| crystal | symmetry | functional | bulk modulus −V(∂P/∂V) [GPa] |
|---|---|---|---|
| AlCCrTi | P-3m1, No. 164 | ML-r2SCAN | 148 |
| Cu2Ru3Sr | Cmcm, No. 63 | ML-r2SCAN | 126 |
| CoPr2Te4 | C2/m, No. 12 | ML-r2SCAN | 44 |
| Be2Pd | P63/mmc, No. 194 | ML-r2SCAN | 176 |
| NdYO2(O2) | C2 | ML-r2SCAN | 146 |
| F6Hg2SSr2 | P43212, No. 96 | ML-r2SCAN+U | 51 |
| AuCa2Cu3Ge4 | P-4m2, No. 115 | ML-r2SCAN | 86 |
| O17V2Zr6 | C2, No. 5 | ML-r2SCAN | 170 |
| CaSc3 | P4/mmm, No. 123 | ML-r2SCAN | 38 |
| Au2La6Rh | P-62m, No. 189 | ML-r2SCAN | 45 |
| LuNi | Pm-3m | ML-r2SCAN | 104 |
| Ca2Cu2Sn | Cmmm, No. 65 | ML-r2SCAN | 50 |
| Sc4Au3Ge | P4/mmm | ML-r2SCAN | 107 |
| Sr3Zn6In3B6Pd5 | Imm2 | ML-r2SCAN | 91 |
| CeNi2Ta2 | I4/mmm, No. 139 | ML-r2SCAN | 137 |
| GaIr6Ti5 | P4/mmm, No. 123 | ML-r2SCAN | 245 |
| Ga2PdY8 | C2/m, No. 12 | ML-r2SCAN | 53 |
| CoGa4La2Nb3 | P-4m2, No. 115 | ML-r2SCAN | 101 |
| LaNb3O9 | C2 | ML-r2SCAN | 145 |
| HfNb10Sb4 | P4mm, No. 99 | ML-r2SCAN | 151 |
| AsSSbSe2 | P-62m, No. 189 | ML-r2SCAN+rVV10 | 24 |
| C10H8O3 | P-1, No. 2 | ML-r2SCAN | 10 |
| BaAlSe2F | P4/mmm | ML-r2SCAN+rVV10 | 67 |
| As4BaInSbZn2 | P-1, No. 2 | ML-r2SCAN+rVV10 | 45 |
| AlCu2Ir2Nb5Si2 | P1, No. 1 | ML-r2SCAN | 211 |
| La9Mg3Mo4N6P3 | Cmmm, No. 65 | ML-r2SCAN+rVV10 | 95 |
| Cu3Ga2Pt3Sn4Y6 | Amm2, No. 38 | ML-r2SCAN | 98 |
| Ge2O6Si | C2/m, No. 12 | ML-r2SCAN | 74 |
| O8Ta4Zn | Cm, No. 8 | ML-r2SCAN+U | 177 |
| Ti3ZnCP | P-3m1 | ML-r2SCAN | 136 |
| Rb2S4SbY | R-3m, No. 166 | ML-r2SCAN | 45 |
| CrMg5Se6 | C2/m, No. 12 | ML-r2SCAN+rVV10 | 69 |